Surrogate-model predictions

{"compound": "h-boron nitride", "space_group": "P63/mmc", "system": "O_i–Ca_B complex", "method": "ML-hybrid DFT (HSE06)", "remark": "shallow levels aren't counted", "transition level ε(-/3-) measured from the VBM [eV]": 4.32}